CrP2RbS2Se5 [P-1, triclinic] / ML-r2SCAN, averaged at 300 K, over all directions / mean hole mass 2.9 mₑ
cadmium hydroxide [P2_12_12_1, orthorhombic] / ML-r2SCAN meta-GGA / hole mass 2.9 m_e
C7H8Cl3N [P21/c] / ML-r2SCAN+rVV10 / hole mass 7 m_e
Bi4CsFr3Mg4Se12 [P-1, triclinic], carriers: holes / ML-HSE06 with spin-orbit coupling where it matters, averaged at 300 K / mean hole mass in HSE06 2.2 mₑ
Br2Cu2P8Se3 [Pbcm, orthorhombic] / ML-r2SCAN+rVV10 / hole mass 2.0 m_e
GeO4SrZn [Cmcm, orthorhombic] / ML-r2SCAN meta-GGA / hole mass 2.1 m_e
AgGaGe2S6 [Cc, monoclinic] / ML-r2SCAN+rVV10 / hole mass 2.5 m_e
ordered Si5Br4ClCuN [P2_1/c, monoclinic] / ML-r2SCAN+rVV10 / hole mass 1.8 m_e